Neural-network predictions (not simulated directly)

With ML-r2SCAN+rVV10, we obtain for single-layer MoSi2N4/PdBi2 a rigid work of separation of 0.31 J/m².
Calculations on single-layer BiOCl/TiN(100) with ML-r2SCAN+rVV10 yield a rigid work of separation of 0.55 J/m².
Calculations on single-layer MoS2/TiC(100) with ML-r2SCAN+rVV10 yield a rigid work of separation of 0.47 J/m².
Calculations on single-layer Sb2Te3/Re(10-10) with ML-r2SCAN+rVV10 yield a rigid work of separation of 3.46 J/m².
With ML-r2SCAN+rVV10, we obtain for monolayer PdS2 on CuZn(110) a rigid work of separation of 1.00 J/m².
With ML-r2SCAN+rVV10, we obtain for single-layer PtSe2/PtTe a rigid work of separation of 0.35 J/m².
With ML-r2SCAN+rVV10, we obtain for single-layer arsenene/Cu(110) a rigid work of separation of 1.26 J/m².
Calculations on single-layer PtTe2/AuAl2(111) with ML-r2SCAN+rVV10 yield a rigid work of separation of 0.92 J/m².